Properties predicted by machine learning for possibly hypothetical materials (not calculations):

We ran ML-r²SCAN+rVV10 on amorphous 80La2O3-12Ga2O3-8Bi2O3 (mol%) (remark: a learned potential made the glass) and found that its formation energy is -3.30 eV/atom.
We ran ML-r²SCAN+rVV10 on amorphous As54Ge25Se21 (remark: a learned potential made the glass) and found that its formation energy is 0.02 eV/atom.
When amorphous W70Ta21Cu9 is calculated with ML-r2SCAN (remark: a learned potential made the glass), the formation energy is 0.35 eV/atom.
When amorphous Fe67Pd23B10 is calculated with ML-r2SCAN (remark: a learned potential made the glass), the formation energy is 0.08 eV/atom.